ML-r²SCAN+rVV10 predicts that Tl3AsS3 (R3m) has a valence-band separation E_v1 − E_v2 of 0.096 eV.
ML-r²SCAN+rVV10 gives La2SrTe4 (P3m1) a valence-band separation E_v1 − E_v2 of 0.028 eV.